Estimated by a model fitted to DFT

According to ML-estimated DFT-HSE06, a defect pair of hafnium-site potassium and hafnium-site tantalum in monoclinic hafnium(IV) oxide has a binding energy (positive if they attract) (K_Hf(-1) + Ta_Hf(+1) → K_Hf–Ta_Hf(0)) of 0.49 eV.